Estimates, from a fitted model

# ML-estimated atomic volume [Å^3]; ML-estimated melting point T_m [kelvin]; ML-estimated room-temperature thermal conductivity [W/m·K]; ML-estimated Debye temperature Θ_D [K]
La2HfBr is 29.6, 1400, 6.9, 162
C7FH3O is 10.30, 600, 3.17, 302
K2Na3GeP3 is 25.3, 1000, 1.53, 290
SrTlPt is 24.9, 1300, 20.3, 174
Sr3BaRu2Se9 is 26.2, 1300, 0.65, 194
CsK3PbO4 is 22.0, 1000, 1.04, 204
Sr6Li2Nb2P2O17 is 12.99, 1800, 1.52, 430
CaZnAsCl is 22.9, 1300, 1.92, 283
BaHgSe2O6 is 17.28, 960, 1.08, 206
Tl7S4 [No. 191] is 28.3, 720, 0.82, 99.8
PbAs2Te4 is 29.2, 750, 0.90, 176
KCoH4Cl3O2 is 15.13, 570, 1.46, 268
In0.9Pb0.1Se is 26.8, 990, 0.81, 177
ErVH4C6NO6 is 11.45, 820, 2.00, 345
YGePt is 19.09, 1900, 15.2, 284
Cd7B4S13 is 20.9, 1100, 1.56, 225